# Output of a DFT surrogate for known or invented materials (not first-principles results)

[ML-DFT (r2SCAN)] Ba₃Bi₂Lu₂O₁₂Sr (space group P4̄m2) (remark: without LO-TO splitting): maximum zone-center phonon frequency (no LO-TO splitting) = 716 cm⁻¹
[ML-r2SCAN+rVV10] Cd₂Cl₂In₄O₂S₄Se (space group Pm): compression modulus = 40.8 GPa
[ML-DFT (r2SCAN)] Be₆O₈Si (space group Cmc2₁): electron band mass = 0.56 mₑ
[ML-r2SCAN+rVV10] 2L-NbTe₄Br (remark: this method failed a lab check): work of separation = 0.293 J/m²
[ML-r2SCAN+rVV10] Bi₄S₇Sn (space group P2₁/m), (112̄) facet: ionisation energy = 5.24 eV
[ML-DFT (r2SCAN)] AsCoNb₂ (space group P2₁/m): ω_p = 2.66 eV
[ML-r2SCAN and r2SCAN+rVV10] Ag2HfTeS2 (space group Imm2): total (electronic + ionic) dielectric constant = 12.4
[ML-r2SCAN+U] As₄Fe₉O₃₂P₄ (space group I4/m), (100) facet: ionisation energy = 6.69 eV
[ML-r2SCAN+U] CrCsO₈SSe (space group Pc), calculated at 300 K: monoisotopic lattice thermal conductivity = 1.10 W m⁻¹ K⁻¹
[ML-r2SCAN+rVV10] SnSiS4 (space group I-4), temperature: 300: mean κ_lat at 300 K with no phonon–isotope scattering (r2SCAN phonon BTE) = 5.0 W m⁻¹ K⁻¹
[ML-r2SCAN on a learned potential's paths] Ge₄Lu₆O₁₇ (space group P2/c), V_Lu migration, ion charge: 3, path: the easiest: migration energy = 1.81 eV
[ML-r2SCAN with HSE06's shift] As–Se glass (70 at.% As and 30 at.% Se) (remark: a learned potential made the glass; this method failed a lab check): estimated optical band gap (Tauc) = 1.13 eV
[ML-DFT (r2SCAN)] a-SiO₂/a-HfO₂ interface with Mo–Sn oxide interlayer (cation ratio 75:25) (remark: a learned potential made the glass; this method failed a lab check; the HfO2 is largely crystalline): threshold voltage shift = -0.230 V
[ML-r2SCAN+rVV10] ML Bi₂Te₃ on a Pb(100) electrode: W_ad (unrelaxed) = 0.39 J/m²
[ML-r2SCAN+rVV10] NSe₄SrV₃ (space group Pmmn): formation energy from the elements = -1.28 eV/atom
[ML-DFT (r2SCAN)] As₂Lu₄O₉ (space group P1): formation energy from the elements = -2.98 eV/atom
[ML-r2SCAN+U] BaC₄Co₃O₁₂ (space group Pm): electron band mass = 27.1 mₑ
[ML-r2SCAN+rVV10 with HSE06 band edges] InScTe₃ (space group Cmc2₁), substitutional Zr impurity at the Sc site, growth conditions most conducive to defect formation (remark: further charges may be stable): formation energy for E_F in the middle of the band gap = 0.54 eV
[ML-r2SCAN+U+rVV10] CuAs6O8(SO4)2 (space group P-1): estimated electronic band gap = 2.09 eV
[ML-DFT (r2SCAN)] CoSi2 on GaN(10-10): specific interface energy γ_i = 1.77 J/m²
[ML-r2SCAN with HSE06's shift] amorphous Hf60Sr32Ti8 oxide (remark: a learned potential made the glass; this method failed a lab check): estimated optical band gap (Tauc) = 4.73 eV
[ML-DFT (r2SCAN)] PtSi3 on amorphous ZrO2 (remark: a learned potential made the glass; this method failed a lab check): effective metal work function = 3.87 eV
[ML-r2SCAN with HSE06 band edges] film of ErZn₁₂ on InGaP₂(110) (remark: this method failed a lab check; 4f levels left out): n-type barrier height = 0.74 eV
[ML-r2SCAN+rVV10 with HSE06 band edges] F₂Hg (space group P6₃mc), interstitial F, growth conditions most conducive to defect formation (remark: further charges may be stable): formation energy for E_F in the middle of the band gap = 1.66 eV